Estimated by a model fitted to DFT

crystal	symmetry	system	functional	result
zinc-blende GaAs	-	F_As-Zn_Ga pair	surrogate HSE06	binding energy (positive if they attract) (F_As(+2) + Zn_Ga(-1) → F_As–Zn_Ga(+1)) 1.11 eV
wurtzite AlN	P63mc	O_N-Sn_Al pair	surrogate HSE06	binding energy (positive if they attract) (O_N(-1) + Sn_Al(-1) → O_N–Sn_Al(-2)) 1.76 eV
molybdenite (MoS2)	P63/mmc	C_Mo-Cl_i complex	ML-estimated HSE06	charge-neutral pair binding energy 2.03 eV
4H-SiC	P63mc	Be on Si's site next to S on Si's site	surrogate HSE06	binding energy for E_F pinned at the valence band's top 0.88 eV
wurtzite GaN	-	substitutional C on the Ga site and Sr substituting for Ga side by side	estimated HSE06	energy lowering upon pairing, C_Ga(+1) + Sr_Ga(0) → C_Ga–Sr_Ga(+1) 1.56 eV
diamond-cubic Ge	Fd-3m	As on Ge's site next to interstitial Be	surrogate HSE06	binding energy of the complex formed via As_Ge(+1) + Be_i(0) → As_Ge–Be_i(+1) 0.42 eV
monoclinic ZrO2	P21/c	nearest-neighbour configuration of one Al atom in place of a host Zr atom and the B_Zr substitutional defect	surrogate HSE06	binding energy associated with Al_Zr(+1) + B_Zr(+1) → Al_Zr–B_Zr(+2) 1.56 eV
ferroelectric orthorhombic HfO2	-	N_O substitutional defect directly beside the S_O substitutional defect	ML-estimated HSE06	association energy for N_O(+3) + S_O(+2) → N_O–S_O(+5) 1.26 eV
bulk 2H-WS2	-	S_W-Cu_i pair	surrogate HSE06	pair binding energy for a Fermi level at the conduction band's bottom 1.32 eV
Si-I	-	one Be atom in an interstitial position directly beside the N_Si substitutional defect	ML-estimated HSE06	binding energy (positive if they attract) (between neutral defects) 1.74 eV
zinc-blende SiGe	F-43m	boron replacing a germanium atom next to bismuth at a germanium site, an ordered alloy	surrogate HSE06	binding energy (positive if they attract) (B_Ge(-1) + Bi_Ge(+1) → B_Ge–Bi_Ge(0)) 0.37 eV
α-Al2O3	-	As on O's site next to Ca on Al's site	ML-predicted HSE06	binding energy (positive if they attract) (As_O(+4) + Ca_Al(+1) → As_O–Ca_Al(+5)) 3.56 eV
Hf0.5Zr0.5O2 in hafnia's polar orthorhombic form, with Hf and Zr in alternate (001) planes	-	Al at a site normally held by Hf as a nearest neighbour of one W atom in place of a host Hf atom	surrogate HSE06	energy lowering upon pairing, Al_Hf(-1) + W_Hf(+2) → Al_Hf–W_Hf(+1) 0.68 eV
hafnon, HfSiO4	-	1NN complex of the O monovacancy with Sr occupying one Hf site	ML-predicted HSE06	energy gain upon Sr_Hf(-2) + v_O(0) → Sr_Hf–v_O(-2) 0.49 eV
InGaZnO4	P2/m	complex of substitutional Sc on the In sublattice and a Mn atom at an interstitial site, an ordered alloy	ML-HSE06	equilibrium binding energy at mid-gap 0.2 eV
bixbyite In2O3	-	substitutional beryllium on the indium sublattice paired with cadmium at an indium site	estimated HSE06	energy gain upon Be_In(+1) + Cd_In(0) → Be_In–Cd_In(+1) 1.03 eV